crystal	space group	system	functional	remark	result
Pr$_8$ICl$_7$F$_{16}$	R$\bar{3}$m, rhombohedral	-	ML-r2SCAN+rVV10	-	shear modulus 36 GPa
Mg$_2$Sn$_5$	Pmmn, orthorhombic	-	ML-LDA	-	shear modulus 17 GPa
GaVO$_4$ (gallium vanadate)	I$\bar{4}$, tetragonal	oxygen vacancy defect (Va$_\text{O}$)	ML-r2SCAN with HSE06 band edges	further charges may be stable	transition level above valence band (+1/0) 3.1 eV
Se$_{52}$Ge$_{17}$Sb$_{16}$Sr$_{15}$ glass	-	-	ML-r2SCAN+rVV10	a learned potential made the glass	Young's modulus 25 GPa
NaCa(NH$_2$)$_3$	P2$_1$/c, monoclinic	-	ML-r2SCAN	-	static dielectric constant 8
Ac(OH)$_3$	P6$_3$/m, hexagonal	neutral actinium vacancy defect (Vac$_\text{Ac}$), Ac-rich growth conditions	ML-r2SCAN	-	formation energy 13.1 eV
Td-WTe$_2$ (001) on cubic HfO$_2$ (110)	-	-	ML-r2SCAN+rVV10	this method failed a lab check	work of separation 0.5 J/m²
1L WSSe (S side down) contacted by Cu$_3$Au (111)	-	-	ML-r2SCAN+rVV10	-	unrelaxed work of separation 0.7 J/m²